Surrogate-model predictions for materials that may not exist.

[ML-r2SCAN meta-GGA] Ba4AlInCl2O6 (P-1), at 300 kelvin: κ_lat without phonon-isotope scattering = 1.09 W/(m K)
[ML-r2SCAN meta-GGA] BaYCuO3 (barium yttrium copper oxide) (Cmcm), at 300 kelvin: κ_lat without phonon-isotope scattering = 4.1 W/(m K)
[ML-r2SCAN+rVV10] calcium gallate (I-4), at 300 kelvin: κ_lat without phonon-isotope scattering = 3.5 W/(m K)
[ML-r2SCAN meta-GGA] Sr10CaBi4O5 (strontium calcium bismuth oxide) (P-42m), at 300 kelvin: κ_lat without phonon-isotope scattering = 1.66 W/(m K)
[ML-r2SCAN+rVV10] AlZn4InAg2Se8 (P-1), temperature: 300: average LTC at 300 K excluding isotope scattering, from r2SCAN Boltzmann transport calculations = 1.55 W/(m K)
[ML-r2SCAN+rVV10] MgHgZn2Se4 (I-42m): average LTC at 300 K excluding isotope scattering, from r2SCAN Boltzmann transport calculations = 2.44 W/(m K)
[ML-r2SCAN meta-GGA] K5Nb9Si6Se4O45 (R3m), at 300 kelvin: κ_lat without phonon-isotope scattering = 1.34 W/(m K)
[ML-r2SCAN+rVV10] Li2MgSiSe4 (I-42m), at 300 K: κ_lat without phonon-isotope scattering = 8.3 W/(m K)
[ML-r2SCAN+rVV10] SrZnS2 (strontium zinc sulfide) (Pmn21): average LTC at 300 K excluding isotope scattering, from r2SCAN Boltzmann transport calculations = 2.69 W/(m K)
[ML-r2SCAN+rVV10] CdZn2Se3 (cadmium zinc selenide) (Imm2), at 300 kelvin: κ_lat without phonon-isotope scattering = 7.5 W/(m K)
[ML-r2SCAN meta-GGA] Cs3GeTeS3 (C2/m), at 300 K: κ_lat without phonon-isotope scattering = 0.35 W/(m K)
[ML-r2SCAN meta-GGA] Cu2InAlTe4 (copper indium aluminum telluride) (I-4), temperature: 300: average LTC at 300 K excluding isotope scattering, from r2SCAN Boltzmann transport calculations = 8.2 W/(m K)
[ML-r2SCAN+rVV10] BaSr2Sb2 (barium strontium antimonide) (P-3m1), at 300 kelvin: κ_lat without phonon-isotope scattering = 1.93 W/(m K)
[ML-r2SCAN+rVV10] YBi3Te6 (yttrium bismuth telluride) (P21/m), at 300 kelvin: κ_lat without phonon-isotope scattering = 0.75 W/(m K)
[ML-r2SCAN+rVV10] CdIBr (Pnma), at 300 K: κ_lat without phonon-isotope scattering = 0.72 W/(m K)
[ML-r2SCAN meta-GGA] Sc2AlN3 (scandium aluminum nitride) (Cmc21): average LTC at 300 K excluding isotope scattering, from r2SCAN Boltzmann transport calculations = 33 W/(m K)
[ML-r2SCAN meta-GGA] YAl3InGa3As8 (P-43m), temperature: 300: average LTC at 300 K excluding isotope scattering, from r2SCAN Boltzmann transport calculations = 10.2 W/(m K)
[ML-r2SCAN meta-GGA] RaSr2P2 (R3m), at 300 K: κ_lat without phonon-isotope scattering = 2.00 W/(m K)
[ML-r2SCAN meta-GGA] CaMg5Ta2O2N6 (P1): average LTC at 300 K excluding isotope scattering, from r2SCAN Boltzmann transport calculations = 8.1 W/(m K)
[ML-r2SCAN meta-GGA] Bi2CuO4 (P4/ncc), at 300 K: κ_lat without phonon-isotope scattering = 5.0 W/(m K)
[ML-r2SCAN meta-GGA] K3Y2ScO6 (C2/m), at 300 K: κ_lat without phonon-isotope scattering = 5.9 W/(m K)
[ML-r2SCAN meta-GGA] Y3NbS7 (Pnma), at 300 K: κ_lat without phonon-isotope scattering = 1.84 W/(m K)
[ML-r2SCAN+rVV10] Mg2CdF6 (magnesium cadmium fluoride) (P-31m), temperature: 300: average LTC at 300 K excluding isotope scattering, from r2SCAN Boltzmann transport calculations = 7.0 W/(m K)
[ML-r2SCAN+rVV10] Rb6Ba6Sb3P5 (C2/c), temperature: 300: average LTC at 300 K excluding isotope scattering, from r2SCAN Boltzmann transport calculations = 0.51 W/(m K)